In place of calculations or measurements, all entries below give a machine-learned model's estimate of what the named method would yield. Some random noise has been added.

The table lists the surrogate r2SCAN+rVV10 work of separation (relaxed separated slabs minus the joined interface, per unit area, with the impurity on its preferred side) for Au(001) in contact with CoSi(110) (FeSi structure) across an interface containing an amount of O equivalent to 0.40 ML (remark: this method has passed no lab check, and failed one on pairs that react) as about 1.28 J/m2.
The surrogate r2SCAN+rVV10 data give the work of separation for Sb(0001) bonded to CoSi2(111) (fluorite structure) with Si impurities at 1.0e15 cm⁻² in between (remark: this method has passed no lab check, and failed one on pairs that react) as 0.9 J/m².
Turning to TiN(001) on Al-ended 211 MAX-type V2AlC(0001) with an amount of H equivalent to 0.20 ML where the two meet (remark: this method has passed no lab check, and failed one on pairs that react), the surrogate r2SCAN+rVV10 interfacial work of separation (both surfaces relaxed, impurity retained by the one that binds it more strongly) amounts to about 1.47 J/m².
In this work, the work of separation (relaxed separated slabs minus the joined interface, per unit area, with the impurity on its preferred side) for a layer of Pb(001) on a substrate of N-ended antiperovskite-type Ti3AlN(001) with 13.4 atoms/nm² of B sandwiched between them (remark: not checked against measurements) at the surrogate r2SCAN level is about 1.3 J/m2.
For a system consisting of Pd(111) bonded to Ti-ended aluminium diboride-type TiB2(0001) with 1/3 ML of F in between (remark: this method has passed no lab check, and failed one on pairs that react), the surrogate r2SCAN+rVV10 work of adhesion (energy per area to part the interface into relaxed surfaces, leaving the impurity where the energy is lower) is 2.5 J/m2.
With exchange and correlation described by surrogate r2SCAN+rVV10, the relaxed work of adhesion for Co(0001) deposited over 3.9 atoms/nm² of F on tetragonal zirconia-type HfO2(001) (remark: this method failed a lab check: a work of adhesion's change between two substrates) is about 1.54 J/m2.
Method: surrogate r2SCAN; property: work of adhesion (energy per area to part the interface into relaxed surfaces, leaving the impurity where the energy is lower); structure: Cu(001)/B-ended TiB2(0001) (aluminium diboride structure) with Cr at 10.1 atoms per nm² between film and substrate (remark: not checked against measurements); value: 3.4 J/m2.
Within surrogate r2SCAN+rVV10, the relaxed separation work (lower of the values for leaving the impurity on the film or on the substrate) for Cu(111) on MoSi-ended Mo3Si(001) (A15 structure) with 11.6 atoms/nm² of Ti between them (remark: this method has passed no lab check, and failed one on pairs that react) comes to 3.3 J/m2.
[surrogate r2SCAN] The relaxed interfacial work of separation for the Sn(100)/molybdenum disilicide-type WSi2(001) boundary decorated with an amount of B equivalent to 1.08 ML (remark: not checked against measurements) is 0.7 J/m².
[surrogate r2SCAN+rVV10] The film-substrate work of separation (including relaxation, with the impurity remaining on the surface where it is more stable) for the Cr(110)/SiO2(101) (α-cristobalite structure) stack with 5.7e14 Cl atoms per square centimetre between the layers (remark: this method failed a lab check: a work of adhesion's change between two substrates) is 0.2 J/m2.
Note on Pb(111) on RuB2(110) (ruthenium diboride structure) with an amount of H equivalent to 1.10 ML trapped beneath the film (remark: this method has passed no lab check, and failed one on pairs that react): relaxed film-substrate work of separation with surrogate r2SCAN+rVV10 is 0.9 J/m2.
The relaxed work of separation (impurity left on the energetically preferred surface) obtained with surrogate r2SCAN for Ag(001) deposited over O impurities at 7.6e14 cm⁻² on Al-ended 211 MAX-type Ti2AlN(0001) (remark: not checked against measurements) is 0.7 J/m².
Method: surrogate r2SCAN+rVV10; property: impurity-modified work of separation; structure: an interface holding Al impurities at 9.3e14 cm⁻² between Ga(010) and MgF2(110) (rutile structure) (remark: this method failed a lab check: a work of adhesion's change between two substrates); value: 0.7 J/m².
For the relaxed work of separation (impurity left on the energetically preferred surface) for Pd(001) in contact with RuO2(101) (rutile structure) across an interface containing 5.5 atoms/nm² of H (remark: this method has passed no lab check, and failed one on pairs that react), the surrogate r2SCAN+rVV10 value is about 2.1 J/m2.
Evaluating the relaxed work of separation (cost per unit area of detaching the film, with the impurity on the more favourable face) for the W(110)/CaZrO3(001) (orthorhombic perovskite structure) interface with 8.7 atoms/nm² of O (remark: not checked against measurements) with surrogate r2SCAN gives 1.27 J/m².
